These calculated values have been blurred a little, so none is exact.

The hole Schottky barrier obtained with approximate r2SCAN+rVV10 with HSE06 band edges for the ScPd$_{3}$ (110)/Ag$_{2}$MoO$_{4}$ (110) contact (remark: this method failed a lab check: a barrier's change between two metals on one substrate) is 2.5 eV.
Within the approximate hybrid DFT (HSE06) approximation, the metastable (6+/5+) transition level below the conduction band for the Nb$_{Hf}$-S$_{O}$ associate in monoclinic HfO$_{2}$ (remark: a level of Nb_Hf–S_O may be missing) takes the value about 5.1 eV.
Density functional theory with approximate hybrid DFT (HSE06) puts the (2+/+) double donor level above the valence band for the Al$_{Sn}$-In$_{Sn}$ associate in rutile SnO$_{2}$ (P4$_{2}$/mnm, tetragonal) (remark: Al_Sn–In_Sn(+2) can rearrange into a lower defect; the host may rearrange around Al_Sn–In_Sn(+2); the host may rearrange around Al_Sn–In_Sn(+1)) at 0.30 eV.
Using approximate r2SCAN+rVV10 with HSE06 band edges, we find that the VBO (Hg$_{2}$GeSe$_{4}$ − NaCl) for Hg$_{2}$GeSe$_{4}$ (001) on a NaCl (100) substrate is about 2.39 eV.
Within approximate PBE0, the (+/0) donor level above the valence band for the N$_{O}$-P$_{Si}$ associate in quartz (SiO$_{2}$) (P3$_{2}$21, trigonal) comes to 2.07 eV.
For a (10$\bar{1}$3) grain boundary in ruthenium with sulfur occupying interstice 1 and replacing the host atom at the spacious site, we find the approximate DFT (r2SCAN) grain boundary segregation energy per defect to be about -1.72 eV.
If you need the change in n-type Schottky barrier height for substitutional Ga on Si site 1 (2 Ge and 2 Si neighbors) in layer 3 of the a-Ti$_{0.50}$(Si,Ge)0.50/Si$_{0.5}$Ge$_{0.5}$ interface (sample 3), approximate r2SCAN (Ansatz, on VASP's structure) gives 0.26 eV.
Modelling the In$_{Si}$-Co$_{i}$ associate in diamond cubic Si with approximate hybrid DFT (HSE06), one finds that the binding energy of the complex for neutral defects (positive means attraction) is 1.31 eV.
Turning to a vertical ZrSeS/WS$_{2}$ heterostructure of monolayers, the approximate r2SCAN+rVV10 with HSE06 band edges CBO (ZrSeS − WS$_{2}$) amounts to about -1.25 eV.
Evaluating the formation energy of a vacancy for v$_{Ta}$-mediated Zr$_{Ta}$ diffusion in bcc Ta with approximate DFT (r2SCAN) gives 2.89 eV.
Question: For the Al$_{B}$-Be$_{B}$ associate in hexagonal BN, what is the (+/0) donor level above the valence band in approximate DFT (r2SCAN)? Answer: about -0.3 eV.
